A fitted model's guesses for possibly hypothetical materials (not first-principles results):

| formula | space group | theory | remark | result |
|---|---|---|---|---|
| melt-quenched amorphous Hf19.9Ba11.2Ta5.1O63.8 | - | ML-r2SCAN+rVV10 | a learned potential made the glass | Young's modulus 84 GPa |
| YZn4Cu6Au4 | Amm2 | ML-DFT (r2SCAN) | - | plasma frequency 5.0 eV |
| K2Zn2Ga7P9 | Imm2 | ML-r2SCAN+rVV10 | - | estimated band gap 1.1 eV |
| Sc2Si2O7(010) (C2/m) with a LiH(100) (Fm-3m) overlayer | - | ML-r2SCAN+rVV10 | this method failed a lab check | work of separation 1.1 J/m² |